Machine-learning estimates for real and hypothetical materials (not calculations)

ML-DFT-r2SCAN run on Sr3PtGe2O9 (space group P-3m1), at 300 K finished: tunnelling percent of conductivity = 14.5
ML-r²SCAN+rVV10 run on Rb2GeP2 (space group Ibam), at 300 K finished: tunnelling percent of conductivity = 6.7
ML-r²SCAN+U run on SnCo₂SrO₆ (space group R3), for T = 300 K finished: tunnelling percent of conductivity = 2.8
ML-DFT-r2SCAN run on AlLa₄B₃Te₁₂ (space group P2₁/m), for T = 300 K finished: tunnelling percent of conductivity = 23.0
ML-r²SCAN+rVV10 run on SnCuAsP (space group I2₁2₁2₁), for T = 300 K finished: tunnelling percent of conductivity = 0.9
ML-DFT-r2SCAN run on HgNH₂Br (space group Pmma), for T = 300 K finished: tunnelling percent of conductivity = 14.4
ML-r²SCAN+U run on CoNa₂O₂ (space group P2₁/c), for T = 300 K finished: tunnelling percent of conductivity = 14.7
ML-DFT-r2SCAN run on Ta₈Zn₁₅HgN₂₄ (space group P1), for T = 300 K finished: tunnelling percent of conductivity = 2.8
ML-r²SCAN+rVV10 run on PtLi₂Br₄ (space group P4/mmm), for T = 300 K finished: tunnelling percent of conductivity = 10.1
ML-r²SCAN+rVV10 run on Hg₆Zr₃Ba₇As₂Se₁₉ (space group P1), for T = 300 K finished: tunnelling percent of conductivity = 34.6
ML-DFT-r2SCAN run on Sr₃BaO₄ (space group C2/c), for T = 300 K finished: tunnelling percent of conductivity = 9.8
ML-DFT-r2SCAN run on TaAu₃TeSe₃ (space group R3m), for T = 300 K finished: tunnelling percent of conductivity = 5.6
ML-DFT-r2SCAN run on GaLa₃P₇ (space group P2₁), for T = 300 K finished: tunnelling percent of conductivity = 5.3
ML-DFT-r2SCAN run on GaInAl₂S₄ (space group I4̄2m), for T = 300 K finished: tunnelling percent of conductivity = 1.7
ML-r²SCAN+rVV10 run on KSb (space group P1̄), for T = 300 K finished: tunnelling percent of conductivity = 14.3
ML-DFT-r2SCAN run on ThTb₂Se₅ (space group Pbam), for T = 300 K finished: tunnelling percent of conductivity = 10.8
ML-DFT-r2SCAN run on MgPtF6 (space group P-31c), at 300 K finished: tunnelling percent of conductivity = 4.9
ML-DFT-r2SCAN run on In₄BaK₂Si₄O₁₆ (space group Iba2), for T = 300 K finished: tunnelling percent of conductivity = 29.9
ML-DFT-r2SCAN run on KMgCO₃F (space group P6̄c2), for T = 300 K finished: tunnelling percent of conductivity = 29.7
ML-DFT-r2SCAN run on CsCaC₃N₃ (space group Fm3̄m), for T = 300 K finished: tunnelling percent of conductivity = 20.8
ML-r²SCAN+U run on V3Fe4GeO11 (space group P-1), at 300 K finished: tunnelling percent of conductivity = 5.7
ML-DFT-r2SCAN run on H₃O₄N (space group R3c), for T = 300 K finished: tunnelling percent of conductivity = 21.4
ML-r²SCAN+rVV10 run on SnZr₃O₈ (space group C2), for T = 300 K finished: tunnelling percent of conductivity = 11.7
ML-DFT-r2SCAN run on WAl₂O₆ (space group P321), for T = 300 K finished: tunnelling percent of conductivity = 6.8
ML-DFT-r2SCAN run on MgGdO₄B (space group Pnma), for T = 300 K finished: tunnelling percent of conductivity = 12.0
ML-r²SCAN+U run on CrY₂AsO₆ (space group P6₃cm), for T = 300 K finished: tunnelling percent of conductivity = 6.1
ML-DFT-r2SCAN run on CsNaEuF5 (space group C2/m), at 300 K finished: tunnelling percent of conductivity = 25.9
ML-r²SCAN+U run on RhAlF₆ (space group R3̄), for T = 300 K finished: tunnelling percent of conductivity = 2.2
ML-DFT-r2SCAN run on AlCrMgS₄ (space group Cmcm), for T = 300 K finished: tunnelling percent of conductivity = 1.7
ML-r²SCAN+rVV10 run on Ge₄TeSe₂S (space group Pnma), for T = 300 K finished: tunnelling percent of conductivity = 6.8
ML-DFT-r2SCAN run on InYO₃ (space group P2₁/m), for T = 300 K finished: tunnelling percent of conductivity = 2.9
ML-DFT-r2SCAN run on AcBO₃ (space group Pnma), for T = 300 K finished: tunnelling percent of conductivity = 6.9